## Ca3GeTe4 (space group R3m, #160)
ML-r²SCAN+rVV10 results
formation energy: -1.43 eV/atom

## Ac2LiCsCl8 (space group P-3m1, #164)
ML-r²SCAN+rVV10 results
formation energy: -2.65 eV/atom